Surrogate-model predictions for real and hypothetical materials (not first-principles results):

| formula | symmetry | functional | remark | predicted band gap [eV] |
|---|---|---|---|---|
| tetragonal La6TeO12 | No. 127 | ML-G0W0 with spin-orbit coupling | - | 5.06 |
| tetragonal ZnMgSi2N4 | No. 82 | ML-HSE06 | - | 4.56 |
| ZnBe3Te4 | R3m | ML-DD-RSH-CAM with spin-orbit coupling | - | 2.41 |
| monoclinic ordered Cs2Te0.5Se2.5 | No. 11 | ML-GW (G₀W₀@HSE06) | - | 2.52 |
| rhombohedral Ba3BiB3O9 | No. 148 | ML-HSE06 | - | 4.73 |
| rhombohedral hafnium nickel oxide Hf3Ni6O11 | No. 146 | ML-HSE06 | - | 1.70 |
| triclinic K3SiAg3F12 | No. 2 | ML-HSE06 | - | 1.22 |
| cubic scandium titanium oxide ScTi3O6 | No. 206 | ML-HSE06 | - | 1.72 |
| tetragonal SnSi2As4 | No. 111 | ML-HSEsol | - | 0.32 |
| cubic Mo3PSe4 | No. 218 | ML-HSE06 | - | 0.00 |
| Ag2CdSnTe4 | Pc | an ML model of an optimally tuned hybrid with spin-orbit coupling | - | 0.93 |
| monoclinic zinc palladium fluoride ZnPdF5 | No. 15 | ML-HSE06 | - | 2.61 |
| TiTe4OsW | P-1 | ML-HSE06 | - | 0.11 |
| triclinic RuCa2C18I18Cl6 | No. 2 | ML-HSE06 | - | 2.44 |
| orthorhombic cesium barium lithium iodide CsBaLiI4 | No. 58 | ML-GW (G₀W₀@r2SCAN) | - | 5.92 |
| triclinic SiSc3O9 | No. 2 | ML-HSE06 | - | 3.63 |
| triclinic C26H22TaN12 | No. 2 | ML-HSE06 | - | 1.49 |
| orthorhombic radium holmium gallium selenide Ra2HoGaSe5 | No. 36 | ML-HSE06 | 4f levels left out | 1.86 |
| hexagonal barium calcium manganese germanide Ba3Ca3Mn2Ge4 | No. 189 | ML-HSE06 | - | 0.15 |
| triclinic Ce5Ca5Sr2Ba3O20 | No. 2 | ML-HSE06 | - | 4.18 |
| orthorhombic Zn2Zr2HfTm4S10O4 | No. 62 | ML-HSE06 | 4f levels left out | 2.61 |
| rhombohedral YSb2P | No. 148 | ML-HSE06 | - | 0.00 |
| monoclinic barium aluminum fluoride BaAl2F8 | No. 12 | ML-DD-RSH-CAM with spin-orbit coupling | - | 11.25 |
| monoclinic TiSbO4 | No. 9 | ML-HSE06+D3 | - | 3.03 |
| tetragonal yttrium iridium oxide Y2IrO5 | No. 87 | ML-HSE06 | - | 1.14 |
| monoclinic lithium manganese oxide Li4Mn5O12 | No. 15 | ML-HSE06 | - | 3.31 |
| orthorhombic Bi2Te2S | No. 36 | ML-HSE06 | - | 0.99 |
| tetragonal mercury tantalum oxide HgTa2O4 | No. 88 | ML-GW (G₀W₀@r2SCAN) | - | 0.55 |
| orthorhombic scandium thulium oxide ScTmO3 | No. 62 | ML-DD-r2SCANH | 4f levels left out | 7.56 |
| monoclinic MnNa2GeS4 | No. 10 | ML-HSE06 | - | 0.15 |
| Th3Ta2Ni2Se2 | C2/m | ML-HSE06 | - | 0.00 |
| cubic barium aluminum uranium oxide Ba2AlUO6 | No. 225 | ML-HSE06 | - | 4.08 |